Machine-learning estimates, not calculations

estimated HSE06 gives Se substituting for O and one I atom in place of a host O atom side by side in monoclinic HfO2 (remark: shallow levels aren't counted) a +3/+1 level, VBM-referenced of 1.86 eV.

estimated HSE06 gives C substituting for N paired with La on the B site in bulk hexagonal BN (remark: shallow levels aren't counted) a +3/+2 thermodynamic level (from VBM) of 0.07 eV.